Learned estimates of DFT results for materials that may not exist (not calculations)

a-Si19Sb9Te72 | ML-r2SCAN with HSE06's shift (remark: a learned potential made the glass; this method failed a lab check) | predicted Tauc gap: 0.92 eV